Surrogate-model predictions

ML-estimated HSE06 run on zinc-blende GaAs (space group F-43m), oxygen on the arsenic site paired with a fluorine interstitial finished: binding energy with the Fermi level at mid-gap = 1.33 eV
surrogate HSE06 run on bixbyite In2O3, molybdenum in place of one indium atom beside lithium in place of one indium atom finished: binding energy (positive if they attract) (Fermi level at the host's own trapped hole's level) = 0.28 eV
ML-HSE06 run on rutile GeO2 (space group P42/mnm), C at a site normally held by Ge paired with S occupying one O site at nearest-neighbour distance finished: binding energy for C_Ge(0) + S_O(+4) → C_Ge–S_O(+4) = 2.81 eV
estimated HSE06 run on 4H-SiC, interstitial Si atom adjacent to Mg on the Si sublattice finished: complex binding energy with E_F at mid-gap = 3.04 eV
ML-predicted HSE06 run on In0.5Ga0.5As, with In and Ga in alternate (001) planes (the real alloy is mostly random), Ca_In-Sb_Ga pair finished: association energy for Ca_In(-1) + Sb_Ga(+2) → Ca_In–Sb_Ga(+1) = 0.48 eV
ML-HSE06 run on silicon, H_i interstitial beside interstitial copper finished: charge-neutral pair binding energy = 1.68 eV
ML-estimated HSE06 run on beta-Ga2O3 (space group C2/m), Be_Ga-Ga_O pair finished: fixed-charge binding energy (q = -1) = 0.55 eV
ML-estimated HSE06 run on molybdenite (MoS2) (space group P63/mmc), W_Mo-Cl_i pair finished: complex binding energy, W_Mo(0) + Cl_i(-1) → W_Mo–Cl_i(-1) = 0.15 eV
ML-estimated HSE06 run on hexagonal La2O3, 1NN complex of C substituting for La with P occupying one O site finished: binding energy (positive if they attract) (between neutral defects) = 4.48 eV
ML-predicted HSE06 run on α-quartz SiO2, Be_Si-Te_O pair finished: binding energy (positive if they attract) (Be_Si(-1) + Te_O(0) → Be_Si–Te_O(-1)) = 3.12 eV
estimated HSE06 run on orthorhombic Si2N2O, complex of magnesium at a silicon site and phosphorus in place of one silicon atom finished: charge-conserving binding energy for Mg_Si(-1) + P_Si(+1) → Mg_Si–P_Si(0) = 1.38 eV
ML-estimated HSE06 run on rhombohedral LaAlO3, Be on Al's site next to Mn on Al's site finished: binding energy when E_F lies at the valence band's top = -0.35 eV
estimated HSE06 run on baddeleyite-type HfO2, substitutional Nb on the Hf site directly beside In occupying one Hf site finished: binding energy (Fermi level at the host's own trapped hole's level) = -0.12 eV
ML-predicted HSE06 run on Hf0.5Zr0.5O2 in hafnia's polar orthorhombic form, with Hf and Zr in alternate (001) planes, Lu atom occupying a Zr site next to an O_i interstitial finished: binding energy of the -3 complex = 0.07 eV
surrogate HSE06 run on wurtzite AlN, silicon substituting for aluminum paired with interstitial oxygen finished: binding energy, neutral complex from neutral partners = 2.61 eV
surrogate HSE06 run on zinc-blende ZnTe, Mo substituting for Zn next to an extra Li atom between lattice sites finished: binding energy (positive if they attract) (Fermi level at mid-gap) = 0.17 eV
ML-estimated HSE06 run on zincite (ZnO), one Sn atom in place of a host Zn atom next to one N atom in place of a host O atom finished: complex binding energy, N_O(-1) + Sn_Zn(+2) → N_O–Sn_Zn(+1) = 1.81 eV
estimated HSE06 run on h-BN (space group P63/mmc), P replacing a B atom next to a Sc atom occupying a B site finished: fixed-charge binding energy for P_B(-1) + Sc_B(-1) → P_B–Sc_B(-2) = 1.26 eV
ML-HSE06 run on litharge-type SnO, Si_Sn substitution paired with an Y atom occupying a Sn site finished: reaction energy gain for Si_Sn(0) + Y_Sn(+1) → Si_Sn–Y_Sn(+1) = 0.18 eV
estimated HSE06 run on zinc-blende ZnS (space group F-43m), Ag on Zn's site next to As on Zn's site finished: association energy for Ag_Zn(0) + As_Zn(+1) → Ag_Zn–As_Zn(+1) = 0.26 eV
surrogate HSE06 run on HfSiO4 (space group I41/amd), Sc on Hf's site next to a vacancy of Si finished: equilibrium binding energy at mid-gap = -1.26 eV
ML-HSE06 run on CaF2 (space group Fm-3m), Ag on Ca's site next to O on F's site finished: stabilization energy of the pair in Ag_Ca(0) + O_F(0) → Ag_Ca–O_F(0) = 1.23 eV
ML-HSE06 run on Ge-I, O_i defect directly beside an interstitial Li atom finished: stabilization energy of the pair in Li_i(+1) + O_i(0) → Li_i–O_i(+1) = 0.38 eV
surrogate HSE06 run on fluorite CeO2, complex of a boron atom occupying a cerium site and tantalum in place of one cerium atom finished: fixed-charge binding energy (q = -1) = 0.57 eV